Estimated by a model fitted to DFT

According to ML-r2SCAN+rVV10, the Pt (111)/Ni₂B (112) (CuAl2 type) interface (remark: this method has passed no lab check, and failed one on pairs that react) has a work of separation of 4.08 J/m².

According to ML-r2SCAN+rVV10, a SrZn₂P₂ (0001) (P-3m1)/Bi₂O₂S (021) (Pnnm) junction has a work of separation of 0.72 J/m².

According to ML-r2SCAN+rVV10, a Zr₅Al₃C (10-11) (P6₃/mcm)/La (111) (Fm-3m) junction has a work of separation of 2.53 J/m².

According to ML-r2SCAN+rVV10, a NdOBr (001) (P4/nmm)/AgScO₂ (01-12) (R-3m) junction has a work of separation of 0.36 J/m².

According to ML-r2SCAN+rVV10, P6/mmm LaCu2(0001) on P63/mcm Zr5Al3C(0001) has a work of separation of 3.12 J/m².

At the ML-r2SCAN+rVV10 level, Fm-3m SrS(100) on P-3m1 CaCd2P2(10-11) shows a work of separation of 0.69 J/m².

According to ML-r2SCAN+rVV10, a LaS (100) (Fm-3m)/Sr₂Nb₂O₇ (010) (Cmc2₁) junction (remark: this method failed a lab check: work of separation) has a work of separation of 1.28 J/m².

At the ML-r2SCAN+rVV10 level, an AlB₂ (10-12) (P6/mmm)/CdSe (110) (F-43m) junction (remark: this method failed a lab check: work of separation) shows a work of separation of 1.09 J/m².

According to ML-r2SCAN+rVV10, Pm-3m YB6(111) on Ima2 Ca2Al2O5(010) (remark: this method failed a lab check: work of separation) has a work of separation of 1.45 J/m².

According to ML-r2SCAN+rVV10, a LaOF (100) (P4/nmm)/ZnAl₂S₄ (110) (Fd-3m) junction has a work of separation of 1.08 J/m².

According to ML-r2SCAN+rVV10, a BP (110) (F-43m)/HfSe₃ (001) (P2₁/m) junction has a work of separation of 0.24 J/m².

At the ML-r2SCAN+rVV10 level, a BaAgP (0001) (P6₃/mmc)/CdTe (111)B (F-43m) junction shows a work of separation of 1.09 J/m².